Within ML-r2SCAN+U+rVV10 shifted to the HSE06 gap, trigonal FrCrSnCl$_{6}$ (space group #149) is found to have a birefringence at long wavelengths of 0.052. Within ML-r2SCAN+rVV10 shifted to the HSE06 gap, rhombohedral Ag$_{2}$SnCl$_{6}$ (space group #148) is found to have a birefringence at long wavelengths of 0.037. orthorhombic TaV$_{2}$O$_{7}$F (space group #65) was studied in ML-r2SCAN shifted to the HSE06 gap, where its birefringence at long wavelengths equals 0.33. Within ML-r2SCAN+U shifted to the HSE06 gap, triclinic Tc$_{2}$Ge$_{3}$Mo$_{2}$PbO$_{14}$ (space group #1) is found to have a birefringence at long wavelengths of 0.190. triclinic C$_{24}$H$_{30}$B$_{2}$N$_{2}$O$_{2}$ (space group #2) was studied in ML-r2SCAN+rVV10 shifted to the HSE06 gap, where its birefringence at long wavelengths equals 0.49. Ti3NiO7 (space group R3m) was studied in ML-r2SCAN shifted to the HSE06 gap, where its birefringence at long wavelengths equals 0.109. Within ML-r2SCAN+U shifted to the HSE06 gap, monoclinic NaCoF$_{4}$ (space group #14) is found to have a birefringence at long wavelengths of 0.068. trigonal Tl$_{2}$Br$_{2}$Cl$_{9}$F$_{3}$ (space group #144) was studied in ML-r2SCAN+rVV10 shifted to the HSE06 gap, where its birefringence at long wavelengths equals 0.39. monoclinic Ti$_{6}$WO$_{15}$ (space group #11) was studied in ML-r2SCAN+rVV10 shifted to the HSE06 gap, where its birefringence at long wavelengths equals 0.136. RbCaPb3I9 (space group Pnma) was studied in ML-r2SCAN shifted to the HSE06 gap + SOC, where its birefringence at long wavelengths equals 0.063. Within ML-r2SCAN+rVV10 shifted to the HSE06 gap, rhombohedral YInO$_{2}$ (space group #160) is found to have a birefringence at long wavelengths of 0.205. Within ML-r2SCAN+rVV10 shifted to the HSE06 gap, triclinic Ba$_{2}$LuAlSe$_{5}$ (space group #2) is found to have a birefringence at long wavelengths of 0.040.